1. tetragonal CoAg3Cu4 (P4/mmm, tetragonal): ML-r²SCAN Poisson ratio 0.359
2. hexagonal Tb3MnAl4Au4 (P6/mmm, hexagonal): ML-r²SCAN Poisson ratio 0.295
3. hexagonal FeTi36Te35 (P-6m2, hexagonal): ML-r²SCAN Poisson ratio 0.235
4. tetragonal GaMo2Ir3 (P4/mmm, tetragonal): ML-r²SCAN Poisson ratio 0.275
5. monoclinic Bi2SiS4 (P21/c, monoclinic): ML-r2SCAN+rVV10 Poisson ratio 0.284
6. HfMn2Au9 (P4/mmm): ML-r²SCAN Poisson ratio 0.404
7. rhombohedral Lu6MoO12 (R-3, rhombohedral): ML-r²SCAN Poisson ratio 0.308
8. cubic CaSiF6 (Fm-3m, cubic): ML-r²SCAN Poisson ratio 0.314
9. orthorhombic Ba3Al6Sb6As (Immm, orthorhombic): ML-r2SCAN+rVV10 Poisson ratio 0.299
10. rhombohedral SrBi2Al2O7 (R32, rhombohedral): ML-r²SCAN Poisson ratio 0.322
11. rhombohedral MgNb8V3Ge4 (R3m, rhombohedral): ML-r²SCAN Poisson ratio 0.321
12. orthorhombic BaLa2CoNb5 (Immm, orthorhombic): ML-r2SCAN+U Poisson ratio 0.339
13. Co5ZnAl2B2 (I4mm): ML-r²SCAN Poisson ratio 0.247
14. orthorhombic Au4Sc (Immm, orthorhombic): ML-r²SCAN Poisson ratio 0.383
15. rhombohedral Sr3Ge3AsSe4Br7 (R3m, rhombohedral): ML-r2SCAN+rVV10 Poisson ratio 0.311
16. SrNbFe2RhO8 (C2/m): ML-r²SCAN Poisson ratio 0.321
17. orthorhombic Zr14Ti7Ga15C8 (Immm, orthorhombic): ML-r²SCAN Poisson ratio 0.221
18. orthorhombic YbGa2Ge6Pt5Pb (Cmcm, orthorhombic): ML-r²SCAN Poisson ratio 0.367
19. trigonal Zr2CoCuGe2 (P3m1, trigonal): ML-r²SCAN Poisson ratio 0.251
20. orthorhombic Hf3Te2Sn (Cmmm, orthorhombic): ML-r²SCAN Poisson ratio 0.287
21. monoclinic Cu5ScO4 (Pc, monoclinic): ML-r²SCAN Poisson ratio 0.408
22. tetragonal Ca6Sb2PN (I-42d, tetragonal): ML-r2SCAN+rVV10 Poisson ratio 0.215
23. hexagonal Zr2Be2Te (P-6m2, hexagonal): ML-r2SCAN+rVV10 Poisson ratio 0.209
24. orthorhombic Ba3Mo2PSe9 (Ibam, orthorhombic): ML-r2SCAN+U Poisson ratio 0.305